Output of a DFT surrogate for materials that may not exist (not calculations)

## amorphous Sc–B–Nb–O–N (22.7 at.% Sc, 15 at.% B, 5.1 at.% Nb, 33.2 at.% O and 24 at.% N)
ML-r²SCAN results
remark: a learned potential made the glass
low-frequency dielectric constant: 17.7

## amorphous Zn44Ga35Ge21 oxide
ML-r²SCAN results
remark: a learned potential made the glass
low-frequency dielectric constant: 11.3

## amorphous Ge–Si–Sn–W–O (16.6 at.% Ge, 7.5 at.% Si, 5.8 at.% Sn, 2.6 at.% W and 67.5 at.% O)
ML-r²SCAN results
remark: a learned potential made the glass
low-frequency dielectric constant: 6.62

## amorphous La54Zn24Al22 oxide
ML-r²SCAN results
remark: a learned potential made the glass
low-frequency dielectric constant: 19.7

## amorphous GeAsTe (atomic ratio Ge:As:Te = 27:39:34)
ML-r²SCAN results
remark: a learned potential made the glass
low-frequency dielectric constant: 21.2

## amorphous Sn88Se8Ga4 oxide
ML-r²SCAN results
remark: a learned potential made the glass
low-frequency dielectric constant: 14.3

## amorphous La–Al–P–O (20 at.% La, 12.1 at.% Al, 5.7 at.% P and 62.3 at.% O)
ML-r²SCAN results
remark: a learned potential made the glass
low-frequency dielectric constant: 16.2

## amorphous W57As24Al19 oxide
ML-r²SCAN results
remark: a learned potential made the glass
low-frequency dielectric constant: 8.1

## amorphous In–Ta–O–N (25.6 at.% In, 13.8 at.% Ta, 36.4 at.% O and 24.3 at.% N)
ML-r²SCAN results
remark: a learned potential made the glass
low-frequency dielectric constant: 22.6

## amorphous B–Ge–Al–O (27.9 at.% B, 6.6 at.% Ge, 4.3 at.% Al and 61.3 at.% O)
ML-r²SCAN results
remark: a learned potential made the glass
low-frequency dielectric constant: 4.12

## amorphous ZnBNH (atomic ratio Zn:B:N:H = 20:22:47:11, ρ = 2.639 g/cm³)
ML-r²SCAN results
remark: a learned potential made the glass
low-frequency dielectric constant: 9.4

## amorphous Nb–Sr–La–O (26.1 at.% Nb, 2.1 at.% Sr, 1.8 at.% La and 70 at.% O)
ML-r²SCAN results
remark: a learned potential made the glass
low-frequency dielectric constant: 23.0

## amorphous Zn60Sn34Ge6 oxide
ML-r²SCAN results
remark: a learned potential made the glass
low-frequency dielectric constant: 14.0

## amorphous Te–Si–Al–O–N (17.2 at.% Te, 15.8 at.% Si, 2.9 at.% Al, 52 at.% O and 12.2 at.% N)
ML-r²SCAN results
remark: a learned potential made the glass
low-frequency dielectric constant: 10.8

## amorphous Ti–Nb–La–O (20.7 at.% Ti, 8.7 at.% Nb, 2.9 at.% La and 67.6 at.% O)
ML-r²SCAN results
remark: a learned potential made the glass
low-frequency dielectric constant: 29.5

## amorphous Al44Te35Mo21 oxide
ML-r²SCAN results
remark: a learned potential made the glass
low-frequency dielectric constant: 12.0